README: all listed values are machine-learned estimates of what the stated method would give and should not be cited as calculations or measurements. Some random noise has been added.

In this work, the minimum segregation energy (interface minus semiconductor interior, at the most favourable site) for Ga at a site normally held by Si at the interface between Zr5Ge3 and Si(001) (remark: an idealized interface) at the ML-estimated r²SCAN level is -1.2 eV.
For the Ta0.8B0.2O2.3/Si3Ge(001) interface with the H interstitial (remark: an idealized interface; a learned potential made the glass), we find the ML-estimated r²SCAN bulk-to-interface transfer energy (dopant energy at the best interface site minus that in the semiconductor) to be -1.2 eV.
Next is a substitutional Zn atom at the boundary between Ge(110) and a film of LaGe (relaxed from COD 7222537) (remark: an idealized interface), where ML-estimated r²SCAN puts the interfacial segregation energy at about -0.9 eV.
For interstitial Ag at the interface between C49-TiSi2 and Ge(001) (remark: an idealized interface), ML-estimated r²SCAN gives the segregation energy (negative when the best interface site is more stable than a site inside the semiconductor) as -1.89 eV.
Next is an interstitial Pd atom at the interface between ErGa3 and Ge(001) (remark: an idealized interface), where ML-estimated r²SCAN puts the best-site segregation energy at -2.67 eV.
At the ML-estimated r²SCAN level, the segregation energy per atom (most stable interface position minus a position inside the semiconductor) for a single O interstitial in the interfacial region of ScIr2/SiGe(110) (remark: an idealized interface) is -0.61 eV.
